Machine-learning estimates, not calculations

Formula & System & Method & Result \\
\hline
4H-SiC & B_C-Sb_C complex & estimated HSE06 & charge-neutral pair binding energy 3.17 eV \\
monoclinic HfO2 & C_O-W_Hf complex & ML-estimated HSE06 & reaction energy gain for C_O(+6) + W_Hf(+2) → C_O–W_Hf(+8) -2.31 eV \\
diamond cubic Si & one Cu atom in an interstitial position and the Cl-on-Si substitution side by side & estimated HSE06 & binding energy of the +1 complex 1.05 eV \\
Hf0.5Zr0.5O2 in hafnia's polar orthorhombic form, with Hf and Zr in alternate (001) planes & I on the O sublattice and Ta substituting for Hf on neighbouring sites & ML-estimated HSE06 & binding energy for E_F pinned at the conduction band's bottom 1.04 eV \\